{"formula": "LaSi/GaN(10-10) metal-semiconductor junction", "xc": "ML-r²SCAN with HSE06 band edges", "remark": "this method failed a lab check", "barrier height ΦBn [eV]": 0.92}
{"formula": "Ti2Te", "sg": "P42/mnm, No. 136", "xc": "ML-DFT-HSE06", "predicted bandgap [eV]": 0.00}
{"formula": "amorphous Si68Zr23Sn9 oxide", "xc": "ML-r²SCAN+rVV10", "remark": "a learned potential made the glass", "Young modulus [GPa]": 71}
{"formula": "Yb2OsGe6", "sg": "C2/m, No. 12", "xc": "ML-DFT-r2SCAN", "plasma frequency [eV]": 2.18}